At the ML-r2SCAN level, a Mg<sub>2</sub>IrH<sub>7</sub>(101) slab (Cm) shows a surface formation energy of 0.5 J/m2. According to ML-r2SCAN+rVV10, Hg<sub>3</sub>Se<sub>2</sub>S (Imm2) has an intraband plasma frequency of 0.5 eV. At the ML-r2SCAN level, the (100) surface of Ca2Mg4InSi2Ni2 (Pm) shows a surface formation energy of 0.9 J/m2. At the ML-r2SCAN level, a crystalline Hf<sub>3</sub>ReN<sub>4</sub>/amorphous ZrO<sub>2</sub> stack (remark: a learned potential made the glass) shows a W<sub>sep</sub> (unrelaxed) of 1.8 J/m2. According to ML-r2SCAN, YGa<sub>12</sub> (Fm-3m) has a predicted energy band gap of 0.0 eV. According to ML-r2SCAN, BeZnAg<sub>4</sub>Ge<sub>2</sub>S<sub>8</sub> (Cmm2) has a static relative permittivity of 9. According to an ML model of a dielectric-dependent hybrid+SOC, the Sr<sub>0.5</sub>Pb<sub>0.5</sub>Zr<sub>0.75</sub>Ti<sub>0.25</sub>O<sub>3</sub>/Na<sub>0.5</sub>K<sub>0.5</sub>SbO<sub>3</sub> heterojunction, strained to SrTiO<sub>3</sub> (001) (remark: this method failed a lab check) has a valence band offset E<sub>v</sub>(first layer) − E<sub>v</sub>(second layer) of 1.7 eV. At the ML-r2SCAN level, Y<sub>2</sub>IrO<sub>5</sub> (Pccn) shows a formation energy of -2.7 eV per atom. According to ML-HSE06, Hg<sub>2</sub>IrO<sub>4</sub> (I4<sub>1</sub>/acd) has a predicted energy band gap of 0.4 eV. At the ML-r2SCAN level, amorphous iron-nickel-boron (88 at.% Fe, 5 at.% Ni and 7 at.% B) (remark: a learned potential made the glass; the modulus is about 15% above a fully relaxed glass's) shows an E-modulus of 149 GPa. At the ML-r2SCAN level, Ba solute in Cu at 850 K shows a grain boundary segregation free energy of -2.3 eV. At the ML-r2SCAN with HSE06 band edges level, the Ta<sub>2</sub>C/AlGaSb<sub>2</sub>(001) contact (remark: this method failed a lab check) shows a Schottky barrier to the conduction band of 0.4 eV. At the ML-r2SCAN level, AlCo<sub>2</sub>ScO<sub>6</sub> (R3) shows a rigidity modulus of 125 GPa. According to an ML model of the study of adsorption in HSE06+D4 (starting from r2SCAN's structures), a Ni<sub>3</sub>ZnTe<sub>8</sub>(01-12) slab (R-3m) has a ΔE<sub>ads</sub>(CH<sub>3</sub>) at the HSE06-D4 level of 0.9 eV. At the ML-r2SCAN level, a MgAl<sub>3</sub>GeN<sub>5</sub>(110) slab (Pmn2<sub>1</sub>) shows a surface formation energy of 2.1 J/m2. According to ML-r2SCAN, the (110) surface of ThFe2Co3 (Cmmm) has a meta-GGA (r2SCAN) adsorption energy for *O of -2.6 eV. At the ML-r2SCAN+rVV10 level, BaLa<sub>2</sub>O<sub>4</sub> (I-42d) shows a rigidity modulus of 46 GPa. At the ML-r2SCAN with HSE06 band edges level, P at the Ge position in trigonal potassium fluorogermanate (remark: further charges may be stable) shows a transition level ε(+1/0) measured from the VBM of 6.5 eV. According to ML-r2SCAN+rVV10 with HSE06 band edges, orthorhombic Si<sub>2</sub>N<sub>2</sub>O(100) contacted by cubic HfRu(111) (remark: this method failed a lab check) has a Schottky barrier to the conduction band of 3.6 eV. At the ML-r2SCAN level, Zr<sub>9</sub>Cu<sub>3</sub>SiO<sub>9</sub> (P2<sub>1</sub>) shows a predicted energy band gap of 0.0 eV. According to an ML model of a dielectric-dependent hybrid+SOC, the β-AlGa<sub>0.5</sub>In<sub>0.5</sub>O<sub>3</sub>/β-Al<sub>1.25</sub>In<sub>0.25</sub>Ga<sub>0.5</sub>O<sub>3</sub> heterojunction, strained to β-Al<sub>0.75</sub>In<sub>0.25</sub>GaO<sub>3</sub> (010) (remark: this method failed a lab check) has a conduction band offset E<sub>c</sub>(second layer) − E<sub>c</sub>(first layer) of 0.7 eV. According to ML-RPBE, a TiNbAgC(012) slab (Pmmn) has a workfunction of 3.8 eV. At the ML-HSE06+SOC level, the In<sub>0.625</sub>Al<sub>0.375</sub>As<sub>0.75</sub>Sb<sub>0.25</sub>/GaSb<sub>0.9375</sub>As<sub>0.0625</sub> heterojunction, strained to InAs (001) (remark: this method failed a lab check) shows a conduction band offset E<sub>c</sub>(second layer) − E<sub>c</sub>(first layer) of 0.3 eV. At the ML-r2SCAN with HSE06's shift level, glassy silicon-antimony-selenium (8 at.% Si, 28 at.% Sb and 64 at.% Se) (remark: a learned potential made the glass; this method failed a lab check) shows a predicted Tauc gap of 1.6 eV. At the ML-r2SCAN+rVV10 level, paired In-on-Sb and Sb-on-In antisites in indium(III) antimonide (InSb) (F-43m) (charge: 0) shows a ΔE for site exchange of a nearby atom pair of 1.8 eV. At the ML-DD-RSH-CAM level, interstitial O in TlBiO3 (P-3) (remark: further charges may be stable) shows a transition level ε(+1/0) measured from the VBM of 1.4 eV. At the ML-r2SCAN level, Hf<sub>3</sub>TaNi<sub>4</sub>Ge<sub>4</sub> (Pm) shows a predicted energy band gap of 0.0 eV. At the ML-RPBE level, the (0001) surface of Rh2Pt7 (P-31m) shows an O adsorption energy (RPBE) of 1.7 eV. According to ML-r2SCAN, the Ta<sub>3</sub>Au/BeTe(001) contact has an interface energy of 1.2 J/m2. At the ML-r2SCAN+rVV10 level, a CaMnSe<sub>2</sub>(201) slab (P-4m2) shows an ionization energy of 5.1 eV. At the ML-r2SCAN+rVV10 with HSE06 band edges level, cubic MgSe(100) grown on rhombohedral Ga<sub>7</sub>Te<sub>10</sub>(01-12) shows a valence band offset E<sub>v</sub>(film) − E<sub>v</sub>(substrate) of -1.0 eV. At the ML-r2SCAN+rVV10 level, bilayer ThS3 (remark: this method failed a lab check) shows a work of separation of 0.28 J/m2.